Predictions of a model fitted to DFT for possibly hypothetical materials.

Calculations on the (010) surface of BiTm3Ta12O36 (space group No. 8) with ML-r²SCAN (remark: 4f levels left out) yield an ionization potential of 7.11 eV.
With ML-r²SCAN, we obtain for Zr3I4Ga2 (space group No. 189) a plasma frequency of 1.40 eV.
With ML-r2SCAN+rVV10, we obtain for the Na(110)/MgGa2O4(001) (spinel structure) interface (remark: this method failed a lab check) a work of separation of 0.62 J/m².
Calculations on the (112) surface of Hf3ZrAs6N2 (space group No. 140) with ML-r²SCAN yield a surface energy of 0.70 J/m².
With ML-r²SCAN, we obtain for the (110) surface of TaAl2Ge (space group No. 71) a work function of 4.32 eV.
Calculations on the Al(111)/YAlO3(010) (orthorhombic perovskite structure) interface with ML-r2SCAN+rVV10 with HSE06 band edges yield an electron barrier of 3.21 eV.
Calculations on amorphous La33Hf31Al22Zr14 oxide with ML-r2SCAN+rVV10 (remark: a learned potential made the glass) yield a Young's modulus of 113 GPa.
Calculations on amorphous Sb52Sc41Sr7 oxynitride with 23% N with an ML model of a learned potential yield a density of 4.70 g/cm³.
With ML-r²SCAN, we obtain for CaYZn4Al4Ge4 (space group No. 156) a resistivity at 300 K of 19.9 μΩ cm.
Calculations on Ba3Ge2PdF12 (space group No. 10) with ML-r2SCAN+rVV10 and HSE06 yield a static permittivity of 9.4.
Calculations on a Ti2InN(0001) [P6_3/mmc] contact to InGaAs2(112) [P-4m2] [zincblende (110)] with ML-r2SCAN+rVV10 with HSE06 band edges (remark: this method failed a lab check) yield an electron barrier of -0.17 eV.
Calculations on ZnIn3Ge2H6C10Cl9 (space group No. 7) with ML-r2SCAN+rVV10 (remark: without LO-TO splitting) yield a top optical phonon of 2790 cm⁻¹.
Calculations on BaCu2SiTe4 (space group No. 20) with ML-r2SCAN+rVV10 yield a static permittivity of 13.3.
Calculations on bilayer Zn(OH)2 with ML-r2SCAN+rVV10 (remark: this method failed a lab check) yield a work of separation of 0.530 J/m².
Calculations on the (105) surface of Cs3KBe2Mo2O8 (space group No. 139) with ML-r²SCAN yield an ionization potential of 1.76 eV.
Calculations on amorphous Ti36Ta33Te18Bi13 oxide with ML-r2SCAN+rVV10 (remark: a learned potential made the glass) yield a formation energy of -2.63 eV/atom.